Estimates, from a fitted model

# ML-estimated volume per atom [Å^3]; ML-estimated formation enthalpy [eV/atom]
ReRuO4: 10.62, -1.38
cryolite-type K3ErF6 (space group P21/c, no. 14): 18.29, -3.58
Ni2GeS4 (space group Pnma, no. 62): 17.18, -0.49
K2MnCl4: 27.5, -2.00
LiP2H7Zr2O6: 11.04, -1.71
Al0.05In0.95Cu0.96Te2: 29.5, -0.34
Rb6CaH4Se2: 29.4, -0.81
InCoWO6: 11.04, -1.86
KNi3P3H4O12F2: 10.57, -2.00
Tm2Pb2O7: 13.32, -2.35
SrPNb2O8: 13.53, -2.95
EuVRuO: 15.57, -1.55
Li2NaCl6 (space group P42/mnm, no. 136): 22.2, -1.39
CoNi6Ge6: 12.94, -0.31
CeB2TePt2: 16.87, -0.77
H4In5NO10: 10.74, -1.47